| crystal | symmetry | case | functional | remark | result |
|---|---|---|---|---|---|
| ZrAuMgGa | F-43m | - | ML-DFT (r2SCAN) | - | interband ε_2 at 2 eV 14.6 |
| Cs4Rb2Ti3Cl18 | Fm-3m | at 300 K | ML-r2SCAN+rVV10 | - | thermal-conductivity-weighted median phonon lifetime 6.3 ps |
| Ca3MgCo2 | P4/mmm | - | ML-DFT (r2SCAN) | - | reflectivity at 450 nm 56.7 % |
| BiP3H4Br16 | P-62m | - | ML-r2SCAN+rVV10 shifted to the HSE06 gap | - | Δn at 589 nm 0.046 |
| OsRuBi4 | P2/m | - | ML-DFT (r2SCAN) | - | RMS Fermi velocity 4.31 ×10⁵ m/s |
| Li12ZnCoO8 | Pm | at 300 K | ML-r2SCAN+U | - | percentage contribution of tunneling to thermal conductivity 17.9 |
| InSe | P63/mmc | Br substitutional on Se | ML-hybrid DFT (HSE06) | further charges may be stable | (+/0) level's depth below the conduction band minimum 0.03 eV |
| NbH2 contact to diamond(001) | - | - | ML-r2SCAN with HSE06 band edges | this method failed a lab check | E_F − E_v at the interface 1.09 eV |
| Ra2ZrTiO6 | Fm-3m | - | ML-DFT (r2SCAN) | - | first-moment Debye temperature 546 K |
| MnPt5Au6 | Immm | - | ML-DFT (r2SCAN) | - | magnetic polarization J 0.253 T |
| Ca3In2Ga10Fe14Au7 | Immm | - | ML-DFT (r2SCAN) | - | interband ε_2 at 1.25 eV 30.8 |
| CuIBiTe6 | R-3m | - | ML-r2SCAN+U | - | net magnetic moment μ 0.000 Bohr magnetons per atom |
| Ti3NiRh | P21/m | - | ML-DFT (r2SCAN) | - | resistivity–mean free path product (ρλ) 21.3 ×10⁻¹⁶ Ω m² |
| Ba4Sc12Ga4PdC2O3 | P3m1 | - | ML-DFT (r2SCAN) | - | interband ε_2 at 2 eV 14.2 |
| Au3Sn2Ga2 | C2/m | - | ML-DFT (r2SCAN) | - | volume-specific absorption cross-section σ_abs/V of a small sphere in H₂O (400–700 nm) 10.9 μm²/μm³ |
| Na2NiRhO4 | P2/c | - | ML-hybrid DFT (HSE06) | - | predicted E_g (with SOC) 1.13 eV |